Machine-learning estimates, not calculations

Hf(0001) on Sr-ended SrHfO3(101) (orthorhombic perovskite structure) was studied in ML-estimated r2SCAN+rVV10 (remark: this method failed a lab check: a work of adhesion's change between two substrates), where its ideal work of separation equals 1.4 J/m2.

cubic HoTl(110) deposited on anti-ThCr2Si2-type Gd₂BiO₂(001) was studied in ML-estimated r2SCAN+rVV10, where its ideal work of separation equals 2.2 J/m2.

Within ML-estimated r2SCAN+rVV10, antifluorite Li₂O(111) deposited on rhombohedral Sr₃P₂O₈(0001) is found to have an ideal work of separation of 0.77 J/m2.

Within ML-estimated r2SCAN+rVV10, the Rh(111)/C(001) (diamond structure) interface (remark: this method failed its lab check) is found to have an ideal work of separation of 3.93 J/m2.